Surrogate-model predictions for known or invented materials (not calculations):

[an ML model of a dielectric-dependent hybrid + spin-orbit coupling] KNbO3/K0.5Na0.5Ta0.5Nb0.5O3 heterostructure (substrate: Sr0.5Pb0.5ZrO3(001)) (remark: this method failed a lab check): hole barrier from the first layer into the second = 0.1 eV
[an ML model of a dielectric-dependent hybrid + spin-orbit coupling] La0.5Bi0.5Sc0.5In0.5O3/KNbO3 on SrTiO3(001) (remark: this method failed a lab check): hole barrier from the first layer into the second = 1.0 eV